Surrogate-model predictions

Fm-3m rhodium(110)/I4/mmm bismuth oxyselenide (101) stack / ML-predicted r2SCAN+rVV10 (remark: this method failed a lab check: work of separation) / ideal work of separation 1.83 J/m^2
Fm-3m zirconium dodecaboride (100)/C2/m tantalum diantimonide (20-1) stack / ML-predicted r2SCAN+rVV10 / ideal work of separation 1.79 J/m^2
Pa-3 palladium diarsenide (110)/I-4 trinickel phosphide (110) stack / ML-predicted r2SCAN+rVV10 / ideal work of separation 2.01 J/m^2
Fm-3m lanthanum monosulfide (100)/P21/c arsenic trisulfide (010) stack / ML-predicted r2SCAN+rVV10 (remark: this method failed a lab check: work of separation) / ideal work of separation 1.24 J/m^2
Pt3Sn(111) on SrMoO3(110) (cubic perovskite structure) / ML-predicted r2SCAN+rVV10 (remark: this method has passed no lab check, and failed one on pairs that react) / ideal work of separation 1.51 J/m^2
Fm-3m gold(111)/I4/m Ti4O5(101) stack / ML-predicted r2SCAN+rVV10 / ideal work of separation 3.1 J/m^2
palladium(111)/niobium carbide (001) / ML-predicted r2SCAN+rVV10 (remark: this method has passed no lab check, and failed one on pairs that react) / ideal work of separation 3.18 J/m^2
P-6m2 tantalum nitride (10-11)/Fm-3m Co2FeAl(100) stack / ML-predicted r2SCAN+rVV10 / ideal work of separation 4.28 J/m^2